Estimates from a network trained on simulations for possibly hypothetical materials (not simulated directly).

Y2PtO6 (P21/c) | ML-r2SCAN meta-GGA | single-crystal elastic constant C13: 55 GPa